Estimated by a model fitted to DFT

ML-r2SCAN+rVV10 gives Im-3m K(100) on P2/c YTaO4(001) (remark: this method failed a lab check: work of separation) a work of separation of 0.57 J/m².
ML-r2SCAN+rVV10 predicts that the Al-terminated Ti₃AlC₂(0001) (312 MAX type)/CuZn(110) interface (remark: this method has passed no lab check, and failed one on pairs that react) has a work of separation of 2.63 J/m².
ML-r2SCAN+rVV10 gives YIr₂(111) deposited on RuO₂(101) a work of separation of 4 J/m².
ML-r2SCAN+rVV10 predicts that CoPt(100) deposited on Ru₂Si(100) has a work of separation of 5.01 J/m².